{"compound": "Ca₃Mn₃V₃Si₆O₂₂", "space_group": "Cm, monoclinic", "method": "ML-r2SCAN+U shifted to the HSE06 gap", "ideal PCE at 0.5 μm absorber thickness (direct transitions only) [%]": 1.2}